A fitted model's guesses for materials that may not exist (not simulated directly).

Cu(111)/SiO2(111) (α-cristobalite structure) stack; ML-r2SCAN+rVV10 with HSE06 band edges; n-SBH 4.81 eV
Cd(0001) on LaGaO3(120) (orthorhombic perovskite structure); ML-r2SCAN+rVV10 with HSE06 band edges; n-SBH 2.04 eV
Sb(0001)/ZrO2(001) (tetragonal zirconia structure) stack; ML-r2SCAN+rVV10 with HSE06 band edges; n-SBH 1.40 eV
In(101)/KBr(001) (rock salt structure) stack; ML-r2SCAN+rVV10 with HSE06 band edges; n-SBH 2.29 eV
Ir(111)/LiYF4(101) (scheelite structure) stack; ML-r2SCAN+rVV10 with HSE06 band edges; n-SBH 5.00 eV
CuPd(110)/KBr(001) (rock salt structure) stack; ML-r2SCAN+rVV10 with HSE06 band edges; n-SBH 2.36 eV
Zn(0001)/SrF2(110) (fluorite structure) stack; ML-r2SCAN+rVV10 with HSE06 band edges; n-SBH 3.69 eV
K(110)/Ca-terminated CaZrO3(010) (orthorhombic perovskite structure) stack; ML-r2SCAN+rVV10 with HSE06 band edges; n-SBH 1.27 eV